Rough figures, taken from calculations and perturbed at random.

In approximate r2SCAN+rVV10 with HSE06 band edges, the CBM of Bi2Te2Se relative to SnSe2 associated with the 2D heterostructure Bi2Te2Se/SnSe2 is about -0.36 eV.
With the approximate r2SCAN+rVV10 with HSE06 band edges functional, the VBM of PtTe2 relative to PtSSe for the 2D heterostructure PtSSe/PtTe2 (remark: this method failed a lab check: barrier for holes) works out to about 1.65 eV.
Within the approximate DFT-HSE06 approximation, the metastable (0/+1) charge transition level below the CBM for S on P's site next to interstitial H in zinc-blende InP (F-43m) takes the value 0.78 eV.
Approximate LDA (VASP, on a learned potential's structure, mesh ang: 32) predicts the per-defect segregation energy for a Σ11(113) grain boundary in Cu with S for its roomy atom, in a 2-fold cell to be about -0.35 eV.
Density functional theory with approximate r2SCAN+rVV10 with HSE06 band edges puts the VBM of YOF relative to ZnS for R-3m YOF(0001) on P63mc ZnS(0001)A at about -0.52 eV.
Entry for a pair made of Ga-site Ge and N-site P in wurtzite GaN: approximate DFT-HSE06 association energy (neutral defects, positive if bound) = 0.2 eV.
Modelling the Ni3Sn4–In2AsP(001) interface (remark: this method failed its lab check) with approximate r2SCAN with HSE06 band edges, one finds that the Schottky barrier to the valence band is 0.57 eV.
The (0/+1) charge transition level below the CBM that approximate DFT-HSE06 assigns to a pair made of Si-site C and Si-site Ge in alpha-quartz O2Si (#154) is 7.3 eV.
According to approximate DFT-r2SCAN, the ΔEm for 3D migration for In hopping between interstitial positions in zinc-blende AlAs (+1 charge state) equals 0.97 eV.
For reference, the approximate HSE06 + SOC VBM of In0.375Al0.625As0.75Sb0.25 relative to In0.625Al0.375As for the interface of In0.375Al0.625As0.75Sb0.25 with InAlAs (In content 62.5%), pseudomorphic on In0.625Al0.375As(110) is 0.1 eV.
Modelling a pair made of In-site Mg and an In vacancy defect in cubic InP (#216) (remark: Mg_In–v_In(0) can rearrange into a lower defect; the host may rearrange around Mg_In–v_In(0); Mg_In–v_In can rearrange into a lower defect) with approximate DFT-HSE06, one finds that the (-3/0) charge transition level below the CBM is 0.52 eV.
